Estimates, from a fitted model

# ML-estimated band gap [electron volts]
Y4Zr3O12 [Fmmm, #69], 5.18
CeB2BrO4, 3.66
Nb0.95Sb0.05O0.89N, 1.98
Ba5VPO10, 3.31
MnSiS3, 2.87
TlAlO1.8Se0.2, 3.14
Ga2NiTe4, 0.56
Sr0.95Ba0.05Be2P2, 1.55
Mn0.99Al0.01Se2 [P-3m1, #164], 1.47
DyMgPO [P4/nmm, #129], 2.24
Tl0.92As0.08GaS2, 2.62
TeZrSe3, 0.77
Ho0.9La0.1HSe, 2.02
InPSe3S [P1], 2.48
Cd0.03In0.97Te0.02As0.98, 0.52
BaMn2P1.8As0.2, 0.81